ScSi on AlN(0001) / ML-r2SCAN with HSE06 band edges (remark: this method failed a lab check) / barrier height ΦBn 2.1 eV
Al(Te) alloy at 800 K / ML-DFT (r2SCAN) / ΔG_seg (bulk → GB) -1.1 eV
Li2V2CrF12 [P21/c], neutral F vacancy, F-rich / ML-r2SCAN+U / ΔEf 4.2 eV
amorphous SiO2/HfO2 with an oxide layer of 50% Dy and 50% Ce, at 10.9×10¹⁴ cations/cm² / ML-DFT (r2SCAN) (remark: a learned potential made the glass; this method failed a lab check; the HfO2 is largely crystalline) / threshold voltage shift ΔVth -0.45 V
Td-WTe2–1L-GeS interface / ML-r2SCAN+rVV10 / unrelaxed work of adhesion 0.3 J m-2
Sn2BiP [P2/m], (101) surface / ML-r2SCAN+rVV10 / WF 4.3 eV
Ta3Au2In3 [Immm], (114) surface / ML-DFT (r2SCAN) / WF 4.5 eV
amorphous Si63B26Lu11 oxide / ML-r2SCAN+rVV10 (remark: a learned potential made the glass) / modulus of elasticity in tension 56 GPa
BeSr7Sb2As3 [C2/c, #15] / ML-r2SCAN+rVV10 / effective mass (holes) 2.1 m₀
holmium orthoaluminate (HoAlO3) [R3c, #161] / ML-r2SCANh / static k value 18
Ba2GeSe4 [Ama2, #40] / ML-r2SCAN+rVV10 / electron band mass 0.6 m₀
Zn3Se2S [Cc, #9], Al substitutional on Zn, optimal growth conditions for forming the defect / ML-r2SCAN with HSE06 band edges (remark: further charges may be stable) / formation energy with the Fermi level at midgap -0.2 eV
RbMgSeF [P4/nmm, #129], neutral vacancy on the Se sublattice, Se-rich / ML-DFT (r2SCAN) / ΔEf 4.7 eV
Cs2GaF5 [P4/mmm] / ML-hybrid DFT (HSE06) / high-frequency dielectric constant 2.0
hexagonal MoSe2(0001) with an orthorhombic Ag3Sn(001) overlayer / ML-r2SCAN+rVV10 (remark: this method failed a lab check) / work of separation W_sep 0.5 J m-2
InZn2SbN4 [Pmn21, #31], interstitial H / ML-r2SCAN with HSE06 band edges (remark: further charges may be stable) / donor level (1+/0) above Ev 1.4 eV
Gd2La2P2I3Br3 [P-1, #2], evaluated at temperature T = 300 K / ML-DFT (r2SCAN) / monoisotopic lattice thermal conductivity 0.9 W/m-K
amorphous titanium hafnium oxide (Ti0.8Hf0.2O2) / ML-r2SCAN with HSE06's shift (remark: a learned potential made the glass; this method failed a lab check) / predicted optical gap E_opt from Tauc extrapolation 4.1 eV
Cs-Ni-Ga-Bi compound Cs2Ni2GaBi [I-42d, #122] / ML-DFT (r2SCAN) / effective mass (holes) 1.3 m₀
a-BPAlTiOx (B:P:Al:Ti = 38:31:21:10) / ML-DFT (r2SCAN) (remark: a learned potential made the glass) / DC dielectric constant 5.2
a-ZnPSnOx (Zn:P:Sn = 78:13:9) / ML-r2SCAN+rVV10 (remark: a learned potential made the glass) / modulus of elasticity in tension 90 GPa
GaZnSiSbAs2 [P212121, #19], Li substitutional on Zn / ML-r2SCAN with HSE06 band edges (remark: further charges may be stable) / acceptor level (0/1-) above Ev 0.0 eV
K2TiO6H6 [R-3, #148] / ML-r2SCAN+rVV10 / electron band mass 9 m₀
Mg2Rh4ZnSi3 (magnesium rhodium zinc silicide) [P-4m2, #115], Zn and Si on each other's sites, charge: 0 / ML-DFT (r2SCAN) / formation energy of a close antisite pair 0.1 eV